A fitted model's guesses:

* intermetallic Ti₃Pt₂Ag (P4/mmm): ML-r2SCAN shear elastic modulus 73 GPa
* VPt₂ on GaP(100): ML-r2SCAN areal energy density of the interface 0.82 J/m²
* lithium antimonide (P6₃/mmc): ML-r2SCAN me* 0.32 mₑ
* lithium tetrachloroaurate (C2/c): ML-r2SCAN+rVV10 me* 3.1 mₑ